A machine-learned model estimated all of the following values to approximate the stated functional; they are not calculations or measurements. Some random noise has been added.

In the surrogate HSE06 hybrid DFT description of the first-neighbour pair formed by the Br_Se substitutional defect and an extra Mo atom on the monolayer in single-layer tungsten diselenide, the pair dissociation energy (energy needed to split the neutral pair into isolated neutral defects) is 2.76 eV.
The surrogate HSE06 hybrid DFT functional places the binding energy (> 0 is attractive) for neutral pair from neutral constituents for the O–H complex (O_i–H_i) in MgO (Fm-3m) at 4.75 eV.
The neutral-pair binding energy (positive when the pair is more stable than its separate neutral parts) that surrogate HSE06 hybrid DFT assigns to single-layer molybdenum diselenide with one Mn atom in place of a host Mo atom sitting right next to Fe at a site normally held by Mo is about 0.95 eV.
Property: E_b (energy released on pairing) for neutral defects; system: a vanadium dopant on a Zr site next to a Cu dopant on a Si site in tetragonal zirconium(IV) silicate (ZrSiO4) (#141); surrogate HSE06 hybrid DFT value: 4.8 eV.
The surrogate HSE06 hybrid DFT E_bind (neutral pair from neutral constituents, positive means attraction) for Y on Zn's site next to interstitial Ru in wurtzite ZnO (P63mc) is -0.1 eV.
Next is a magnesium–sodium defect pair (Mg_Hf–Na_i) in hafnium silicate (I41/amd), where surrogate HSE06 hybrid DFT puts the binding energy (positive if they attract) (between neutral defects) at about 6.7 eV.
The entry for a Co-for-Ce substitution adjacent to a Sb-for-O substitution in ceria (CeO2) (Fm-3m, No. 225) records the surrogate HSE06 hybrid DFT binding energy Eb (positive if bound) for neutral pair from neutral constituents as about 5.8 eV.
Surrogate HSE06 hybrid DFT E$_{b}$ (positive if bound) for neutral defects for the Si$_{P}$–Si$_{Ga}$ center in GaP (gallium(III) phosphide): 2.21 eV.
